# Values estimated by a neural network for materials that may not exist (not simulated directly)

Calculations on Tl2TiO3 (C2/c) with ML-HSE06 yield a predicted bandgap energy of 2.88 eV.